Surrogate-model predictions for possibly hypothetical materials (not first-principles results)

We ran ML-DFT (r2SCAN) on amorphous Y47Si31La22 oxide (remark: a learned potential made the glass) and found that its estimated band gap including tail states is 4.40 eV.
When amorphous MgSiAlOx (Mg:Si:Al = 70:17:13) is calculated with ML-DFT (r2SCAN) (remark: a learned potential made the glass), the estimated band gap including tail states is 3.77 eV.